Machine-learning estimates, not calculations

{"compound": "rhombohedral TlBiS2(10-11)/tetragonal K2PtCl4(111) stack", "method": "ML-r²SCAN+rVV10", "separation work [J m-2]": 0.4}
{"compound": "tetragonal TiAl(110)/tetragonal Pb2ZrTiO6(100) [perovskite (110)] stack", "method": "ML-r²SCAN+rVV10", "remark": "this method failed a lab check: work of separation", "separation work [J m-2]": 2.5}
{"compound": "cubic YZn(100)/cubic SrO(100) stack", "method": "ML-r²SCAN+rVV10", "remark": "this method failed a lab check: work of separation", "separation work [J m-2]": 1.67}
{"compound": "B2 YAg(100)/orthorhombic Gd3GaO6(110) stack", "method": "ML-r²SCAN+rVV10", "remark": "this method failed a lab check: work of separation", "separation work [J m-2]": 2.16}
{"compound": "cubic Ge(110)/tetragonal BaTiO3(110) stack", "method": "ML-r²SCAN+rVV10", "separation work [J m-2]": 1.25}
{"compound": "rhombohedral LiPb(11-20)/tetragonal Ti3Ge(110) stack", "method": "ML-r²SCAN+rVV10", "separation work [J m-2]": 1.62}
{"compound": "α-Ta(110)/TiSi2-type RuAl2(001) stack", "method": "ML-r²SCAN+rVV10", "remark": "this method failed a lab check: work of separation", "separation work [J m-2]": 4.29}
{"compound": "rhombohedral KPrS2(0001)/rhombohedral KLaS2(10-11) stack", "method": "ML-r²SCAN+rVV10", "separation work [J m-2]": 0.54}
{"compound": "Hf(0001) on BN(0001) (layered boron nitride structure)", "method": "ML-r²SCAN+rVV10", "remark": "this method failed its lab check", "ideal work of separation (W_sep) [J m-2]": 0.43}
{"compound": "hexagonal TaB2(10-12)/monoclinic NbAs2(20-1) stack", "method": "ML-r²SCAN+rVV10", "separation work [J m-2]": 2.94}
{"compound": "Pnma GdAlO3(001) on I4/mmm SrO2(001)", "method": "ML-r²SCAN+rVV10", "separation work [J m-2]": 0.76}
{"compound": "orthorhombic VB(001)/cubic YSb(100) stack", "method": "ML-r²SCAN+rVV10", "separation work [J m-2]": 1.88}
{"compound": "monoclinic HfZrO4(001) [ferroelectric hafnia (100)]/tetragonal LiOH(001) stack", "method": "ML-r²SCAN+rVV10", "separation work [J m-2]": 0.91}
{"compound": "bcc K(111)/cubic GaP(111)B stack", "method": "ML-r²SCAN+rVV10", "remark": "this method failed a lab check: work of separation", "separation work [J m-2]": 1.47}
{"compound": "cubic Na2S(110)/rhombohedral KErTe2(10-14) stack", "method": "ML-r²SCAN+rVV10", "separation work [J m-2]": 0.61}
{"compound": "β-Ta2N(11-2-1)/cubic LaRh2(111) stack", "method": "ML-r²SCAN+rVV10", "separation work [J m-2]": 2.99}
{"compound": "MoSi2-type OsAl2(001)/rhombohedral Bi2GeTe4(0001) stack", "method": "ML-r²SCAN+rVV10", "separation work [J m-2]": 0.89}
{"compound": "marcasite-type NiSb2(110)/cubic TiIr3(110) stack", "method": "ML-r²SCAN+rVV10", "separation work [J m-2]": 3.86}
{"compound": "P-31c Ti3O(10-10) on Pm-3m MgAu(110)", "method": "ML-r²SCAN+rVV10", "separation work [J m-2]": 2.51}
{"compound": "CrB-type TaB(010)/P-AuBr(001) stack", "method": "ML-r²SCAN+rVV10", "remark": "this method failed a lab check: work of separation", "separation work [J m-2]": 2}
{"compound": "rock-salt TbAs(100)/orthorhombic InOF(101) stack", "method": "ML-r²SCAN+rVV10", "remark": "this method failed a lab check: work of separation", "separation work [J m-2]": 1.45}
{"compound": "orthorhombic PdSi(011)/hexagonal Nb2AlC(0001) stack", "method": "ML-r²SCAN+rVV10", "separation work [J m-2]": 3.94}
{"compound": "I4/mmm PbF4(001) on P42/mnm GeO2(100)", "method": "ML-r²SCAN+rVV10", "separation work [J m-2]": 0.64}
{"compound": "cubic TiW(100) [bcc (100)]/rutile IrO2(101) stack", "method": "ML-r²SCAN+rVV10", "separation work [J m-2]": 5.33}
{"compound": "hexagonal NbSe2(0001)/cubic LiI(100) stack", "method": "ML-r²SCAN+rVV10", "remark": "this method failed a lab check: work of separation", "separation work [J m-2]": 0.25}
{"compound": "orthorhombic LaScO3(001)/cubic MgAl2O4(110) stack", "method": "ML-r²SCAN+rVV10", "separation work [J m-2]": 2.65}
{"compound": "WC-type MoP(10-10)/rhombohedral Bi2Se3(0001) stack", "method": "ML-r²SCAN+rVV10", "remark": "this method failed a lab check: work of separation", "separation work [J m-2]": 0.46}
{"compound": "P4/mmm FePt(101) on I4/mmm TiH2(101)", "method": "ML-r²SCAN+rVV10", "separation work [J m-2]": 2.99}
{"compound": "P6/mmm YB2(10-11) on Fm-3m Cu(100)", "method": "ML-r²SCAN+rVV10", "separation work [J m-2]": 2.72}
{"compound": "A15 Cr3Si(100)/hexagonal BeO(11-20) stack", "method": "ML-r²SCAN+rVV10", "remark": "this method failed a lab check: work of separation", "separation work [J m-2]": 1.31}
{"compound": "Im-3m Ta(110) on P4/nmm BaHBr(001)", "method": "ML-r²SCAN+rVV10", "remark": "this method failed a lab check: work of separation", "separation work [J m-2]": 0.62}
{"compound": "hexagonal Hf(0001)/NiAs-type RhTe(10-11) stack", "method": "ML-r²SCAN+rVV10", "separation work [J m-2]": 3.73}